| crystal | symmetry | functional | specific surface energy [J m-2] |
|---|---|---|---|
| Ga₈Mn₄Tb(101) surface | I4/mmm, #139 | ML-r2SCAN | 1.10 |